Task: estimate the ML-r2SCAN result for a Pd₂B contact on BP(001).
Answer: interface energy 0.93 J/m²

Q: What does ML-r2SCAN give for a Ta₃Au contact on CdS(0001)?
A: The interface energy is 0.12 J/m².

Task: estimate the ML-r2SCAN result for VIr3 on ZnO(0001).
Answer: interface energy 1.54 J/m²

Q: What does ML-r2SCAN give for an ErSi contact on In₂AsP(110)?
A: The interface energy is -0.32 J/m².

Q: What does ML-r2SCAN give for an YGa contact on GaN(0001)?
A: The interface energy is 0.72 J/m².

Q: What does ML-r2SCAN give for a RhGa contact on CdZnTe₂(110)?
A: The interface energy is 0.99 J/m².

Q: What does ML-r2SCAN give for a LaRh₃ contact on InGaAs₂(001)?
A: The interface energy is -0.46 J/m².

Q: What does ML-r2SCAN give for a Ho contact on BAs(110)?
A: The interface energy is -2.61 J/m².

Q: What does ML-r2SCAN give for a Na contact on CdS(0001)?
A: The interface energy is -2.71 J/m².

Task: estimate the ML-r2SCAN result for a Ti₂In₅ contact on Ga₂AsP(001).
Answer: interface energy 0.66 J/m²

Task: estimate the ML-r2SCAN result for a CuSe₂ contact on 4H-SiC(0001).
Answer: interface energy 1.20 J/m²

Q: What does ML-r2SCAN give for ErGa2 on BP(001)?
A: The interface energy is 0.87 J/m².

Task: estimate the ML-r2SCAN result for a TiAl contact on InGaAs₂(001).
Answer: interface energy 0.28 J/m²

Task: estimate the ML-r2SCAN result for a Nb₃Rh contact on InGaP₂(001).
Answer: interface energy -0.07 J/m²

Task: estimate the ML-r2SCAN result for a V₂H contact on 4H-SiC(0001̄).
Answer: interface energy 1.38 J/m²

Q: What does ML-r2SCAN give for a Ti₂Cu₃ contact on 4H-SiC(0001)?
A: The interface energy is 1.15 J/m².

Q: What does ML-r2SCAN give for a CaAl₂ contact on 6H-SiC(0001)?
A: The interface energy is 1.47 J/m².

Task: estimate the ML-r2SCAN result for MoB on Si(001).
Answer: interface energy 1.73 J/m²

Task: estimate the ML-r2SCAN result for a Sc contact on ZnO(0001).
Answer: interface energy -7.10 J/m²

Q: What does ML-r2SCAN give for a Ni₃Sn₄ contact on Si(111), with segregated As?
A: The interface energy is 0.52 J/m².

Task: estimate the ML-r2SCAN result for a Rh₂Si contact on diamond(001).
Answer: interface energy 4.28 J/m²

Q: What does ML-r2SCAN give for Zr3In on GaP(001)?
A: The interface energy is -0.73 J/m².

Q: What does ML-r2SCAN give for Sn4As3 on Si(110)?
A: The interface energy is 0.59 J/m².

Task: estimate the ML-r2SCAN result for a ZrRuSi contact on c-BN(110).
Answer: interface energy 3.37 J/m²